Machine-learning estimates (not first-principles results):

* orthorhombic Sr$_5$Y$_2$O$_8$ in Cmcm, no. 63, missing Y atom: ML-r2SCAN+rVV10 with HSE06 band edges (remark: further charges may be stable) (1-/0) acceptor level above the valence band 1.2 eV
* orthorhombic TaHf$_2$Au in Ama2, no. 40: ML-r²SCAN compression modulus 160 GPa
* VCu in P6/mmm: ML-r²SCAN ΔE$_f$ 0.1 eV per atom
* GaAs (100) contacted by Ni$_2$P: ML-r²SCAN γ$_{int}$ 1.0 J/m²
* triclinic Re$_4$PS$_8$I$_2$(001) surface in P-1, no. 2: ML-r2SCAN+rVV10 ionization potential 5.9 eV
* B-ended Mo$_2$B (001) covered by In (101): ML-r2SCAN+rVV10 (remark: this method failed a lab check) interfacial cleavage energy 2.0 J/m²
* Ba3(AsO4)2 in R-3m, Cs on Ba's site: ML-DD-RSH-CAM (remark: further charges may be stable) (1-/0) acceptor level above the valence band 2.3 eV
* orthorhombic Ta$_3$VNb$_2$(301) surface in Fmm2, no. 42: ML-r²SCAN surface formation energy 2.5 J/m²
* Pt$_3$Sc electrode on a-HfSiO$_4$: ML-r²SCAN (remark: a learned potential made the glass; this method failed a lab check) effective work function 4.7 eV
* tetragonal Pr$_7$BiO$_8$I$_8$ in P4mm, no. 99, missing O atom: ML-HSE06 (remark: further charges may be stable; 4f levels left out) (0/1+) donor level above the valence band 2.7 eV
* a-La$_{0.88}$Si$_{0.12}$O$_x$N$_y$ (N/(N+O) = 0.5): ML-r2SCAN+rVV10 (remark: a learned potential made the glass) Young's modulus E 74 GPa
* BN in F-43m, interstitial H: ML-r²SCAN (remark: further charges may be stable) (1-/0) acceptor level above the valence band 4.0 eV
* Al0.25Ga0.75Sb/ZnTe on ZnTe(001): ML-HSE06+SOC (remark: this method failed a lab check) ΔE$_c$ (ZnTe relative to Al$_{0.25}$Ga$_{0.75}$Sb) 0.4 eV
* KScF4 in Cmcm: ML-DD-r2SCANH with spin-orbit coupling estimated VBM–CBM gap 11.3 eV
* Sr$_3$As$_4$ (110)/Y$_2$SiO$_5$ (10-1) stack: ML-r2SCAN+rVV10 (remark: this method failed a lab check) work of separation (WoS) 1.0 J/m²
* a-Sc$_{0.5}$Ta$_{0.38}$Hf$_{0.12}$O$_{1.94}$: ML-r2SCAN+rVV10 (remark: a learned potential made the glass) density (d) 6.5 g/cc
* orthorhombic Ca$_2$GaAlSe$_5$ in Cmc2$_1$, no. 36, calculated at 300 K: ML-r2SCAN+rVV10 lattice thermal conductivity without isotope scattering 1.3 W m-1 K-1
* In$_x$Ga$_{1-x}$As (x = 0.4375)/InP heterojunction, strained to GaAs (001): ML-HSE06+SOC (remark: this method failed a lab check) ΔE$_c$ (InP relative to In$_{0.4375}$Ga$_{0.5625}$As) 0.2 eV
* orthorhombic SrGeO$_2$ in Pmn2$_1$, no. 31: ML-r²SCAN average electron effective mass 0.8 m_0
* Pnma Sr2Ge(001) on Fd-3m C(111): ML-r2SCAN+rVV10 with HSE06 band edges ΔE$_v$ (Sr$_2$Ge relative to C) 1.2 eV
* SiC$_2$N$_4$ (100)/Au$_2$O$_3$ (110) junction: ML-r2SCAN+rVV10 with HSE06 band edges ΔE$_v$ (SiC$_2$N$_4$ relative to Au$_2$O$_3$) -0.1 eV
* KBaRhO3 in C2/m, La on Rh's site: an ML model of the study of a defect (r2SCAN+rVV10, against HSE06's band edges, with one trapped carrier's self-interaction removed) (remark: further charges may be stable) defect formation energy E$_f$ (E$_F$ at midgap, most favorable chemical potentials) 2.1 eV
* trigonal CdMg$_2$As$_2$ in P-3m1, no. 164: ML-r2SCAN, without spin-orbit coupling, over all directions average electron effective mass 0.19 m_0
* orthorhombic Y$_2$Si$_3$Al$_5$ in Ibam, no. 72: ML-r²SCAN estimated VBM–CBM gap 0.0 eV
* InRhSi in Pnma, (010) surface: ML-r²SCAN surface formation energy 1.1 J/m²
* a-As$_{13}$Ge$_{19}$S$_{53}$Se$_{15}$: ML-r2SCAN+D3 (remark: a learned potential made the glass) energy of formation -0.2 eV per atom
* orthorhombic CsSbB$_2$O$_6$ in Pmn2$_1$, no. 31, Ti dopant on a Sb site: ML-r2SCAN with HSE06 band edges (remark: further charges may be stable) (1-/0) acceptor level above the valence band 1.8 eV
* ScAg on 6H-SiC(000-1): ML-r2SCAN with HSE06 band edges (remark: this method failed a lab check) φ$_{Bn}$ 1.1 eV
* Cs2LiGaF6 in P-3m1: ML-HSE06 high-frequency dielectric constant 2.1
* Mo$_3$Al$_2$C (100)/Se (10-10) Schottky contact: ML-r2SCAN+rVV10 with HSE06 band edges (remark: this method failed a lab check) φ$_{Bn}$ 1.1 eV
* tetragonal Ba$_4$CuGa$_4$ in P4$_2$/nmc, no. 137: ML-r²SCAN plasma frequency 1.8 eV
* PbTiO3/LaAlO3 on SrTiO3(001): an ML model of a dielectric-dependent hybrid+SOC (remark: this method failed a lab check) ΔE$_c$ (LaAlO$_3$ relative to PbTiO$_3$) 1.9 eV